Machine-learning estimates, not calculations

Calculations on Nb₃B₂(110) (P4/mbm) on Zr₂InN(0001) (P6₃/mmc) with ML-r²SCAN+rVV10 yield a work of separation of 4.9 J/m².
With ML-r²SCAN+rVV10, we obtain for TiN(001) in contact with ReO₃(110) (remark: this method has passed no lab check, and failed one on pairs that react) a work of separation of 1.45 J/m².
Calculations on P-3m1 Sc2C(01-11) on Pa-3 RuTe2(100) with ML-r²SCAN+rVV10 (remark: this method failed a lab check: work of separation) yield a work of separation of 1.78 J/m².
Calculations on Mo(110) (Im3̄m) on BaSe(100) (Fm3̄m) with ML-r²SCAN+rVV10 (remark: this method failed a lab check: work of separation) yield a work of separation of 1.17 J/m².